# Values estimated by a neural network (not first-principles results)

Ag₁₂Au₃Ce₃Ga₆In in P1, #1 by ML-DFT-r2SCAN => C44 30.6 GPa
Cd₄MgSi₃ in P4/mmm, #123 by ML-DFT-r2SCAN => C44 16.5 GPa
Ta₂Te₆V in C2/m, #12 by ML-r²SCAN+rVV10 => C44 28.0 GPa
F₁₀I₃K₅N₂O₁₀ in P2₁/c, #14 by ML-DFT-r2SCAN => C44 9.3 GPa
BaV2O6 in C2/c by ML-DFT-r2SCAN => C44 17.7 GPa
Ca₃Ga₄Pd₄ in I-43m, #217 by ML-DFT-r2SCAN => C44 27.3 GPa
MnSb₂Zr₅ in I4/mcm, #140 by ML-DFT-r2SCAN => C44 53.0 GPa
ZrVCu2Ge4 in P4mm by ML-DFT-r2SCAN => C44 97.7 GPa
Fe₂MgNiO₆ in P-1, #2 by ML-r²SCAN+U => C44 64.2 GPa
BaCaSi₂ in Pmc2₁, #26 by ML-DFT-r2SCAN => C44 27.3 GPa
Cu₂LaRh₃ in P6/mmm, #191 by ML-DFT-r2SCAN => C44 61.2 GPa
Nb6WPd in I4/mmm by ML-DFT-r2SCAN => C44 60.1 GPa
AcPbPt in P-62m, #189 by ML-DFT-r2SCAN => C44 39.3 GPa
Cu₅Ga₄Hf in P4/mmm, #123 by ML-DFT-r2SCAN => C44 64.6 GPa
Mn₂₃Sc₆ in Pmn2₁, #31 by ML-DFT-r2SCAN => C44 57.1 GPa
B₆Mn₂₁Sn₂ in Fm-3m, #225 by ML-DFT-r2SCAN => C44 91.2 GPa
CaLa2V2Pd7Au in I4/mmm by ML-DFT-r2SCAN => C44 34.0 GPa
Mn₄Re₄Zn₁₅ in Pa-3, #205 by ML-DFT-r2SCAN => C44 70.5 GPa
Sr4BePd2 in Cmc21 by ML-DFT-r2SCAN => C44 11.6 GPa
In6O5 in I4/mmm by ML-DFT-r2SCAN => C44 23.3 GPa
Ir₂MgY₂ in C2/c, #15 by ML-DFT-r2SCAN => C44 36.8 GPa
HfRuRhZn in F-43m by ML-DFT-r2SCAN => C44 87.7 GPa
GaTi₃ in Pm-3n, #223 by ML-DFT-r2SCAN => C44 61.8 GPa
Ga₄PtRhY₂ in Amm2, #38 by ML-DFT-r2SCAN => C44 36.3 GPa
CeCu₂Ni₄Zr₆ in Cmmm, #65 by ML-DFT-r2SCAN => C44 29.2 GPa
CdCu₃Na₂S₆U in P-4m2, #115 by ML-r²SCAN+rVV10 => C44 15.2 GPa
CaPdSc₅Zn in Imm2, #44 by ML-DFT-r2SCAN => C44 27.2 GPa
Ta2O9 in P-1 by ML-r²SCAN+rVV10 => C44 25.0 GPa
Ni₂RhS₄ in Imma, #74 by ML-DFT-r2SCAN => C44 49.7 GPa
Nb₂O₁₃Sr₂V₂Y₂ in P6₃mc, #186 by ML-DFT-r2SCAN => C44 60.1 GPa
AlO(OH) in Pnma by ML-r²SCAN+U => C44 113.9 GPa
O₆SSb₂ in P2₁2₁2, #18 by ML-r²SCAN+rVV10 and r²SCAN => C44 15.6 GPa